Surrogate-model predictions

monoclinic hafnium dioxide, Na-Cu pair (Na(Hf)–Cuᵢ) / surrogate HSE06 (remark: shallow levels aren't counted) / (-1/-2) charge transition level below the CBM: 2.38 eV